Machine-learning estimates, not calculations

Within ML-hybrid DFT (HSE06), a nearest-neighbor Li_Hf–Cu_i pair in HfZrO4 [Pc, #7] (chemically ordered alloy) is found to have a binding energy (positive if they attract) (between neutral defects) of 6.74 eV.
B on Al's site next to interstitial Cr in wurtzite AlN [P63mc] was studied in ML-hybrid DFT (HSE06), where its binding energy (positive if they attract) (B_Al(0) + Cr_i(+1) → B_Al–Cr_i(+1)) equals 0.99 eV.
A nearest-neighbor Cd_Si–Si_i pair in alpha-quartz SiO2 [P3221, #154] was studied in estimated hybrid DFT (HSE06), where its binding energy (positive if they attract) (Cd_Si(-2) + Si_i(0) → Cd_Si–Si_i(-2)) equals 1.36 eV.
Within estimated hybrid DFT (HSE06), a nearest-neighbor Ba_B–Si_N pair in h-BN [P63/mmc, #194] is found to have a binding energy (positive if they attract) (Ba_B(0) + Si_N(+1) → Ba_B–Si_N(+1)) of 3.31 eV.